# A fitted model's guesses for possibly hypothetical materials

We ran ML-r2SCAN+rVV10 on the Nb-ended niobium diboride (0001) (aluminium diboride structure)/chromium(110) interface (remark: this method failed a lab check) and found that its W_sep is 4.88 J/m2. When Sb₃Mn in contact with hafnium oxide is calculated with ML-r2SCAN (remark: a learned potential made the glass; this method failed a lab check), the effective work function of the metal on the dielectric is 4.61 eV.